Properties predicted by machine learning for materials that may not exist (not calculations)

Compound	Symmetry	Case	Method	Remark	(0/-) thermodynamic transition level above the valence band edge [eV]
AgZnHgSiSe4	I-4	Ag on Hg's site	ML-r²SCAN with HSE06 band edges	further charges may be stable	0.15
feldspar-type SrGa2Si2O8	-	arsenic substitutional on silicon	ML-DFT-HSE06	further charges may be stable	4.03
TiS2	R-3m	Ge on S's site	ML-r²SCAN+rVV10 with HSE06 band edges	further charges may be stable	0.39
FeAsTe	P21212, orthorhombic	arsenic self-interstitial	ML-DFT-HSE06	further charges may be stable	0.95
strontium plumbate (SrPbO3)	I4/mcm, tetragonal	missing lead atom	ML-r²SCAN with HSE06 band edges	further charges may be stable	1.20
NaBaGeTaO6	F-43m, cubic	sodium antisite on the tantalum site	ML-r²SCAN with HSE06 band edges	further charges may be stable	1.05
ZnWO4	P2/c	Nb on W's site	ML-DD-RSH-CAM	further charges may be stable	1.71
SrYF5	C2/c, monoclinic	europium substitutional on yttrium	ML-r²SCAN with HSE06 band edges	further charges may be stable	6.34
gallium(II) sulfide (GaS)	P-6m2, hexagonal	phosphorus substitutional on sulfur	ML-r²SCAN+rVV10 with HSE06 band edges	further charges may be stable	0.48
wurtz-stannite Ag2CdGeS4	-	silicon substitutional on sulfur	ML-r²SCAN with HSE06 band edges	further charges may be stable	1.29
lithium aluminate (LiAlO2)	R-3m, rhombohedral	lithium antisite on the aluminum site	ML-DFT-HSE06	further charges may be stable	1.10
BiSc(BO3)2	R-3, rhombohedral	nitrogen substitutional on oxygen	ML-r²SCAN with HSE06 band edges	further charges may be stable	1.58
Na2PtSe2	Cmc21, orthorhombic	missing selenium atom	ML-r²SCAN with HSE06 band edges	further charges may be stable	1.68
dicalcium stannide (Ca2Sn)	Pnma, orthorhombic	lithium substitutional on calcium	ML-DFT-HSE06	further charges may be stable	0.00
Cs6SrHg2PbF18	P212121, orthorhombic	nickel substitutional on lead	ML-r²SCAN with HSE06 band edges	further charges may be stable	2.23
NdMoO4Br	P-1, triclinic	magnesium substitutional on neodymium	ML-DFT-HSE06	further charges may be stable; 4f levels left out	0.93